Estimates, from a fitted model

Using Hf(ZrH)6? Its ML-estimated Debye θ is 300 K.
entry: Ga2Rh0.05Cu0.95 | ML-estimated Debye temperature | 290 K
By comparison, the ML-estimated formation enthalpy of Ag3PS3 is -0.23 eV/atom.
For Ca3Nb2MnO9: ML-estimated bulk modulus ≈ 132 gigapascals